# Machine-learning estimates for materials that may not exist (not first-principles results)

tetragonal CoRe (#131)
functional: ML-r2SCAN
enthalpy of formation: 0.16 eV atom⁻¹